Machine-learning estimates, not calculations

Compound, Symmetry, Case, Method, Remark, Result
w-aluminium nitride, -, interstitial chromium complexed with interstitial lithium, ML-DFT-HSE06, -, "E_b ((Cr_i-Li_i)^-1 formed from Cr_i^-1 + Li_i^+1 + e⁻, > 0 is attractive) 1.44 eV"
monoclinic HfO2, P21/c, "F on O's site next to interstitial vanadium (V, which isn't a vacancy)", ML-estimated DFT-HSE06, shallow levels aren't counted, charge-state transition level (0/-1) referenced to the VBM 5.11 eV
InGaZnO4, P2/m, "Al on In's site next to Sr on Ga's site, an ordered alloy", ML-predicted DFT-HSE06, shallow levels aren't counted, charge-state transition level (+1/0) referenced to the VBM 0.5 eV
zinc blende gallium monophosphide, "F-43m, No. 216", "antimony hopping between interstitial positions, 3+ charge state", surrogate DFT-r2SCAN, -, migration barrier 1.6 eV
diamond cubic elemental silicon, "Fd-3m, No. 227", substitutional sulfur dopant complexed with interstitial beryllium, estimated DFT-HSE06, shallow levels aren't counted, charge-state transition level (+2/+1) referenced to the VBM 0.45 eV
wurtzite gallium mononitride, "P6_3mc, No. 186", carbon on the gallium site complexed with interstitial fluorine, ML-estimated DFT-HSE06, -, "E_b ((C_Ga-F_i)^+1 formed from C_Ga^+1 + F_i^0, > 0 is attractive) 1.74 eV"
tetragonal zirconium oxide, "P4_2/nmc, No. 137", "sulfur hopping between interstitial positions, 2- charge state", ML-predicted DFT-HSE06, -, migration barrier 1.22 eV
BN, F-43m, As on B's site next to Be on B's site, ML-estimated DFT-HSE06, shallow levels aren't counted, charge-state transition level (+1/-1) referenced to the VBM 4.33 eV
ZnTe, F-43m, Al on Zn's site next to Lu on Zn's site, ML-predicted DFT-HSE06, shallow levels aren't counted, charge-state transition level (+2/0) referenced to the VBM 1.85 eV
alpha-Al2O3, R-3c, P on O's site next to interstitial Be, ML-predicted DFT-HSE06, shallow levels aren't counted, charge-state transition level (+7/+5) referenced to the VBM 0.23 eV
monoclinic gallia, -, silicon on the oxygen site complexed with yttrium on the gallium site, ML-predicted DFT-HSE06, -, "E_b ((Si_O-Y_Ga)^-2 formed from Si_O^-2 + Y_Ga^0, > 0 is attractive) -0.3 eV"
rhombohedral lanthanum aluminum oxide, "R-3c, No. 167", "iron hopping between interstitial positions, neutral charge state", estimated DFT-HSE06, -, migration barrier 1.32 eV
diamond-cubic germanium, "Fd-3m, No. 227", substitutional nitrogen dopant complexed with a substitutional phosphorus dopant, ML-predicted DFT-HSE06, -, "E_b ((N_Ge-P_Ge)^0 formed from N_Ge^-1 + P_Ge^+1, > 0 is attractive) 1.1 eV"
low quartz (silicon(IV) oxide), -, interstitial fluorine complexed with interstitial potassium, ML-predicted DFT-HSE06, -, "E_b (neutral pair from neutral constituents, > 0 is attractive) 6.95 eV"
rutile SnO2, P42/mnm, In on Sn's site next to Li on Sn's site, surrogate DFT-HSE06, shallow levels aren't counted, charge-state transition level (-1/-2) referenced to the VBM 1.42 eV
2H-tungsten(IV) selenide, -, interstitial lithium complexed with interstitial nitrogen, surrogate DFT-HSE06, -, "E_b (neutral pair from neutral constituents, > 0 is attractive) 1.44 eV"
beta-trisilicon tetranitride, -, lanthanum on the silicon site complexed with selenium on the nitrogen site, estimated DFT-HSE06, -, "E_b ((La_Si-Se_N)^+1 formed from La_Si^0 + Se_N^+1, > 0 is attractive) 0.64 eV"
orthorhombic disilicon dinitride oxide, "Cmc2_1, No. 36", "copper hopping between interstitial positions, 2+ charge state", ML-predicted DFT-HSE06, -, migration barrier 0.38 eV
rutile germanium oxide, "P4_2/mnm, No. 136", calcium on the germanium site complexed with tungsten on the germanium site, ML-estimated DFT-HSE06, -, "E_b ((Ca_Ge-W_Ge)^+2 formed from Ca_Ge^0 + W_Ge^+2, > 0 is attractive) 0.7 eV"
MgO, Fm-3m, Nb on Mg's site next to interstitial Cu, ML-DFT-HSE06, shallow levels aren't counted, charge-state transition level (+5/+4) referenced to the VBM 1.45 eV
HfZrO4, Pc, "Cu on Hf's site next to K on Hf's site, an ordered alloy", surrogate DFT-HSE06, -, "E_b (E_F at midgap, > 0 is attractive) -0.17 eV"
cubic Y2O3, Ia-3, K on Y's site next to a vacancy of Y, ML-estimated DFT-HSE06, shallow levels aren't counted, charge-state transition level (-4/-5) referenced to the VBM 2.64 eV
rutile TiO2, P42/mnm, Ag on Ti's site next to Sr on Ti's site, surrogate DFT-HSE06, -, "E_b (Fermi level at the host's own trapped hole's level, > 0 is attractive) 0.54 eV"
4H-carborundum, -, phosphorus on the carbon site complexed with a carbon vacancy defect, ML-estimated DFT-HSE06, -, "E_b ((P_C-Vac_C)^+1 formed from P_C^+1 + Vac_C^0, > 0 is attractive) 0.73 eV"
zinc blende gallium monoarsenide, "F-43m, No. 216", tin on the gallium site complexed with zirconium on the gallium site, ML-DFT-HSE06, -, "E_b ((Sn_Ga-Zr_Ga)^0 formed from Sn_Ga^+1 + Zr_Ga^+1 + 2 e⁻, > 0 is attractive) -0.26 eV"
zircon-type hafnium(IV) silicate, "I4_1/amd, No. 141", "nitrogen hopping between interstitial positions, 1- charge state", ML-estimated DFT-r2SCAN, -, migration barrier 1.27 eV
zinc-blende ZnSe, F-43m, Ag on Zn's site next to interstitial Co, estimated DFT-HSE06, -, "E_b ((Ag_Zn-Co_i)^0 formed from Ag_Zn^-1 + Co_i^+1, > 0 is attractive) 0.64 eV"